Calculated results with some random noise added

With approximate HSE06, we obtain for a complex of an oxygen atom occupying a nitrogen site and the nitrogen vacancy in orthorhombic Si2N2O (remark: v_N(0) can rearrange into a lower defect; v_N can rearrange into a lower defect) a binding energy, neutral complex from neutral partners of 3.4 eV. With approximate HSE06, we obtain for Cl on the C sublattice next to the Al_Si substitutional defect in 4H-SiC a fixed-charge binding energy for Al_Si(-1) + Cl_C(+2) → Al_Si–Cl_C(+1) of 1.44 eV. Calculations on S on O's site next to Ta on Hf's site in monoclinic HfO2 with approximate HSE06 (remark: the host may rearrange around S_O–Ta_Hf(+7); S_O–Ta_Hf(+7) may not be converged; S_O(+8) may not be converged; a level of S_O–Ta_Hf may be missing) yield a binding energy when E_F lies at the host's own trapped hole's level of -1.83 eV. Calculations on the Mg-on-Si substitution next to Na at an interstitial site in α-quartz SiO2 with approximate HSE06 (remark: the host may rearrange around Mg_Si–Na_i(+2); the host may rearrange around Mg_Si(+1); a lower state of Mg_Si(+1) may be missing) yield a fixed-charge binding energy for Mg_Si(+1) + Na_i(+1) → Mg_Si–Na_i(+2) of 0.58 eV. With approximate HSE06, we obtain for a complex of a N_O substitution and Si at a Ga site in beta-Ga2O3 in C2/m (remark: N_O–Si_Ga(+5) is lower with its parts further apart; N_O–Si_Ga(+5) has rearranged away from the named sites; the host may rearrange around N_O–Si_Ga(+5); N_O–Si_Ga(+5) may not be converged) a complex binding energy for total charge +5 of -1.59 eV. With approximate HSE06, we obtain for a nearest-neighbor pair of an Y_Ti substitution and an Al atom occupying a Ti site in anatase TiO2 (remark: the host may rearrange around Al_Ti–Y_Ti(+1); a lower state of Al_Ti–Y_Ti(+1) may be missing; the host may rearrange around Y_Ti(+1)) a complex binding energy for total charge +1 of 1.13 eV. Calculations on Fe on Ga's site next to interstitial Ga in α-GaN with approximate HSE06 (remark: Fe_Ga–Ga_i(+1) has rearranged away from the named sites) yield a binding energy for all-neutral constituents of 3.82 eV. Calculations on a hydrogen atom at an interstitial site beside an extra, interstitial carbon atom in C in Fd-3m with approximate HSE06 yield a binding energy (positive if they attract) (C_i(0) + H_i(0) → C_i–H_i(0)) of 3.66 eV. Calculations on Ta on Hf's site next to interstitial O in HfZrO4 in Pc (an ordered alloy) with approximate HSE06 (remark: the host may rearrange around Ta_Hf–O_i(-7); Ta_Hf–O_i(-7) may not be converged; some electrons of Ta_Hf–O_i(-7) may be the host's own; some electrons of Ta_Hf(-4) may be the host's own) yield a Fermi-level-dependent binding energy at the conduction band's bottom of 0.19 eV. Calculations on substitutional B on the Ga site and a vacancy left by a missing Ga atom on neighbouring sites in zinc-blende GaAs with approximate HSE06 (remark: B_Ga–v_Ga can rearrange into a lower defect; v_Ga can rearrange into a lower defect) yield a fixed-charge binding energy (q = 0) of -0.23 eV. With approximate HSE06, we obtain for interstitial O beside a Cl_O substitution in monoclinic ZrO2 in P21/c a binding energy of the -2 complex of 0.68 eV. Calculations on C on O's site next to Ga on Al's site in α-Al2O3 with approximate HSE06 yield an energy lowering upon pairing, C_O(-2) + Ga_Al(0) → C_O–Ga_Al(-2) of 0.59 eV.